- a-Zr<sub>0.68</sub>Ti<sub>0.32</sub>O<sub>2</sub>: ML-r2SCAN (remark: a learned potential made the glass) static dielectric constant 25
- a-Ge<sub>0.42</sub>Si<sub>0.31</sub>Te<sub>0.27</sub>: ML-r2SCAN+rVV10 (remark: a learned potential made the glass) density 4.6 g/cm³
- nickel ditelluride (0001)/potassium azide (112) interface: ML-r2SCAN+rVV10 with HSE06 band edges (remark: this method failed a lab check) electron barrier 4.0 eV
- Ag<sub>2</sub>ZnSnS<sub>4</sub> (silver zinc tin sulfide) in C222<sub>1</sub>: ML-r2SCAN and PBEsol+U static dielectric constant 10